The room-temperature ML-estimated band gap in GaInSe3 is 2.20 eV.
The room-temperature ML-estimated band gap in SnBi2O4 is 2.25 eV.